Rb₂PtS₂ (011) on top of Ba₃W₂O₉ (11-23); ML-r2SCAN+rVV10; shortest distance across 2.68 Å
I4/mcm Nb5Si3(110) on I4/mmm OsAl2(001); ML-r2SCAN+rVV10; shortest distance across 2.47 Å
Zn (0001) on top of hexagonal La (0001); ML-r2SCAN+rVV10; shortest distance across 2.99 Å
Cu₆Sn₅ (100) on top of As₂SO₆ (001); ML-r2SCAN+rVV10; shortest distance across 2.15 Å
Ba₂ZnSb₂ (110) on top of Li₂O (111); ML-r2SCAN+rVV10; shortest distance across 2.68 Å
TiGe₂ (010) on top of Zn₂SnO₄ (001) [spinel (100)]; ML-r2SCAN+rVV10; shortest distance across 1.82 Å
Fm-3m LiCl(100) on Fm-3m CaF2(111); ML-r2SCAN+rVV10; shortest distance across 1.90 Å
CaO (100) on top of ErAs (100); ML-r2SCAN+rVV10; shortest distance across 2.30 Å
Mo (110) on top of BaHfN₂ (001); ML-r2SCAN+rVV10; shortest distance across 3.10 Å
CoSi (111) on top of B (10-11); ML-r2SCAN+rVV10; shortest distance across 1.89 Å
Mo₃Al₂C (110) on top of CaO (100); ML-r2SCAN+rVV10; shortest distance across 1.88 Å
LaMg₂ (111) on top of SrF₂ (111); ML-r2SCAN+rVV10; shortest distance across 2.17 Å
SrCN₂ (01-12) on top of Bi₂O₂S (110); ML-r2SCAN+rVV10; shortest distance across 2.54 Å
GaAs (110) on top of NaMgAs (001); ML-r2SCAN+rVV10; shortest distance across 2.89 Å
LaSn₃ (111) on top of Zr₂Ni (110); ML-r2SCAN+rVV10; shortest distance across 2.76 Å
MgS (100) on top of Al (111); ML-r2SCAN+rVV10; shortest distance across 2.66 Å
Hf (10-11) on top of SrTiO₃ (110); ML-r2SCAN+rVV10; shortest distance across 2.03 Å
SrS (100) on top of cubic CdSe (110); ML-r2SCAN+rVV10; shortest distance across 2.65 Å
Y₂Ti₂O₇ (110) on top of LaCuOS (102); ML-r2SCAN+rVV10; shortest distance across 1.99 Å
Cmc21 Ag2GeS3(100) on C2/m BiS2(10-1); ML-r2SCAN+rVV10; shortest distance across 2.66 Å
SiO₂ (001) [I-42d] on top of cubic ZnS (111)A; ML-r2SCAN+rVV10; shortest distance across 1.89 Å
TiSi₂ (001) [Fddd] on top of TiSi₂ (111) [Fddd]; ML-r2SCAN+rVV10; shortest distance across 2.33 Å
LaCu₂ (10-11) on top of La₂SiO₅ (100); ML-r2SCAN+rVV10; shortest distance across 2.27 Å
PdGe (111) on top of InF₃ (0001); ML-r2SCAN+rVV10; shortest distance across 1.93 Å